Estimates for ideal, clean interfaces

Within ML-predicted r2SCAN+rVV10, Nb₅Se₄(110) (I4/m)/Mo₃Si(100) (Pm3̄n) is found to have a separation work of 2.19 J/m².
Within ML-predicted r2SCAN+rVV10, P4/mmm MnPd(001) on I41/amd Sn(100) is found to have a separation work of 2.7 J/m².
the Al(001)/Nb₂C(011̄1) interface was studied in ML-predicted r2SCAN+rVV10 (remark: this method has passed no lab check, and failed one on pairs that react), where its ideal work of separation (W_sep) equals 3.16 J/m².
Al(100) (Fm3̄m)/MgPSe₃(0001) (R3̄) was studied in ML-predicted r2SCAN+rVV10 (remark: this method failed a lab check: work of separation), where its separation work equals 0.3 J/m².
BaTiO₃(100) (P4mm)/La₂TiO₅(100) (Pnma) was studied in ML-predicted r2SCAN+rVV10, where its separation work equals 2.06 J/m².
Within ML-predicted r2SCAN+rVV10, NiGe(101) (Pnma)/NiTe₂(0001) (P3̄m1) is found to have a separation work of 1.48 J/m².
Within ML-predicted r2SCAN+rVV10, CuInSe₂(110) (I4̄2d)/KZnF₃(110) (Pm3̄m) is found to have a separation work of 0.76 J/m².
Within ML-predicted r2SCAN+rVV10, ScRh₃(110) (Pm3̄m)/Sr₂B₂O₅(001) (P2₁/c) (remark: this method failed a lab check: work of separation) is found to have a separation work of 1.64 J/m².
Within ML-predicted r2SCAN+rVV10, HoRh(111) (Pm3̄m)/LiPd(0001) (P6̄m2) is found to have a separation work of 2.89 J/m².
Within ML-predicted r2SCAN+rVV10, FeAs₂(101) (Pnnm)/Sr₃Sn₂O₇(100) (Cmcm) is found to have a separation work of 0.9 J/m².
Within ML-predicted r2SCAN+rVV10, NiS(112̄0) (R3m)/Sr₂Si(100) (Pnma) (remark: this method failed a lab check: work of separation) is found to have a separation work of 1.98 J/m².
Within ML-predicted r2SCAN+rVV10, TiGa₃(001) (I4/mmm)/AlP(110) (F4̄3m) (remark: this method failed a lab check: work of separation) is found to have a separation work of 1.82 J/m².
P-31m SrSb2O6(10-12) on I41/a SrZnF4(001) was studied in ML-predicted r2SCAN+rVV10, where its separation work equals 1.22 J/m².
LaMg(111) (Pm3̄m)/ZrO₂(110) (Fm3̄m) was studied in ML-predicted r2SCAN+rVV10 (remark: this method failed a lab check: work of separation), where its separation work equals 1.81 J/m².
Within ML-predicted r2SCAN+rVV10, Zr₅Si₃(101̄0) (P6₃/mcm)/CsPbCl₃(110) (Pm3̄m) (remark: this method failed a lab check: work of separation) is found to have a separation work of 1.94 J/m².
F-43m BP(100) on I-42m Cu2CdGeTe4(001) was studied in ML-predicted r2SCAN+rVV10, where its separation work equals 1.99 J/m².
the Au(111)/zinc blende-structured BN(110) interface was studied in ML-predicted r2SCAN+rVV10 (remark: this method failed its lab check), where its ideal work of separation (W_sep) equals 0.73 J/m².
the Mg(0001)/BaSO₄(100) interface was studied in ML-predicted r2SCAN+rVV10 (remark: this method failed a lab check: a work of adhesion's change between two substrates), where its ideal work of separation (W_sep) equals 0.64 J/m².
Within ML-predicted r2SCAN+rVV10, I-42m V3S(100) on P4/nmm LaOBr(001) (remark: this method failed a lab check: work of separation) is found to have a separation work of 0.78 J/m².
Zr(101̄0) (P6₃/mmc)/LuVO₄(110) (I4₁/amd) was studied in ML-predicted r2SCAN+rVV10 (remark: this method failed a lab check: work of separation), where its separation work equals 3.46 J/m².
Ca₃VN₃(010) (Cmcm)/Cr₂O₃(0001) (R3̄c) was studied in ML-predicted r2SCAN+rVV10, where its separation work equals 2.84 J/m².
Within ML-predicted r2SCAN+rVV10, NbGa₃(112) (I4/mmm)/SrO(100) (Fm3̄m) (remark: this method failed a lab check: work of separation) is found to have a separation work of 1.17 J/m².
Within ML-predicted r2SCAN+rVV10, Cu₂ZnGeSe₄(101) (I4̄2m)/SiO₂(100) (P4₁2₁2) is found to have a separation work of 1.61 J/m².
Within ML-predicted r2SCAN+rVV10, PrCd(100) (Pm3̄m)/BaZrO₃(100) (Pm3̄m) (remark: this method failed a lab check: work of separation) is found to have a separation work of 1.67 J/m².
CaTi₂O₄(001) (Cmcm)/PdGa(100) (P2₁3) was studied in ML-predicted r2SCAN+rVV10, where its separation work equals 1.63 J/m².
Zr₅Te₄(110) (I4/m)/BaTiO₃(100) (P4mm) was studied in ML-predicted r2SCAN+rVV10 (remark: this method failed a lab check: work of separation), where its separation work equals 1.32 J/m².
Within ML-predicted r2SCAN+rVV10, MnIr(110) (P4/mmm)/AlAs(110) (F4̄3m) (remark: this method failed a lab check: work of separation) is found to have a separation work of 2.53 J/m².
Within ML-predicted r2SCAN+rVV10, Ni(100) (Fm3̄m)/PbSe(100) (Fm3̄m) (remark: this method failed a lab check: work of separation) is found to have a separation work of 1.97 J/m².
Within ML-predicted r2SCAN+rVV10, C(111) (Fd3̄m)/ZrO₂(100) (P4₂/nmc) is found to have a separation work of 0.55 J/m².
Within ML-predicted r2SCAN+rVV10, Pm-3m Ni3Si(111) on Pm-3m YPd3(111) is found to have a separation work of 3.39 J/m².
the Ta(110)/TaC(110) interface was studied in ML-predicted r2SCAN+rVV10 (remark: this method has passed no lab check, and failed one on pairs that react), where its ideal work of separation (W_sep) equals 5.34 J/m².
Pm-3m ThRh3(110) on Pnma Ir2Si(100) was studied in ML-predicted r2SCAN+rVV10, where its separation work equals 4.62 J/m².